Machine-learning estimates, not calculations

Q: What does ML-predicted r2SCAN+rVV10 give for O-ended PtCoO2(0001) (delafossite structure) covered by Hf(0001) (remark: this method has passed no lab check, and failed one on pairs that react)?
A: The work of separation is 5.91 J/m².